These calculated values have been blurred a little, so none is exact

{"formula": "bixbyite In2O3", "case": "complex of a Sn_In substitution and a F interstitial", "xc": "approximate HSE06", "remark": "F_i can rearrange into a lower defect", "pair binding energy at total charge 0 [eV]": 0.13}
{"formula": "Si-I", "case": "Sb substituting for Si directly beside a single Bi atom replacing Si", "xc": "approximate HSE06", "binding energy for all-neutral constituents [eV]": -0.16}
{"formula": "wurtzite GaN", "case": "nearest-neighbour configuration of a single Be atom replacing Ga and the Fe_Ga substitutional defect", "xc": "approximate HSE06", "equilibrium binding energy at mid-gap [eV]": 0.27}
{"formula": "Si2N2O", "sg": "Cmc21", "case": "substitutional P on the Si site next to P occupying one Si site", "xc": "approximate HSE06", "remark": "some electrons of P_Si–P_Si(-4) may be the host's own; P_Si–P_Si(-4) may not be converged; some electrons of P_Si(-3) may be the host's own", "binding energy with the Fermi level at the conduction band's bottom [eV]": -1.43}
{"formula": "4H-silicon carbide", "case": "complex of phosphorus incorporated on the silicon sublattice and vanadium incorporated on the silicon sublattice", "xc": "approximate HSE06", "binding energy (positive if they attract) (P_Si(+1) + vanadium_Si(0) → P_Si–vanadium_Si(+1)) [eV]": -0.37}
{"formula": "wurtzite AlN", "case": "C_N-Y_Al pair", "xc": "approximate HSE06", "remark": "C_N–Y_Al(+4) may not be converged; C_N(+4) may not be converged", "energy released by the reaction C_N(+4) + Y_Al(0) → C_N–Y_Al(+4) [eV]": 1.53}
{"formula": "β-Ga2O3", "case": "Li_Ga-V_O pair", "xc": "approximate HSE06", "E_B (neutral) [eV]": 4.84}
{"formula": "monoclinic HfO2", "case": "S_O substitution next to an extra, interstitial N atom", "xc": "approximate HSE06", "remark": "S_O–N_i(0) can rearrange into a lower defect; S_O–N_i can rearrange into a lower defect; N_i can rearrange into a lower defect; a level of S_O–N_i may be missing", "neutral-state association energy [eV]": 0.71}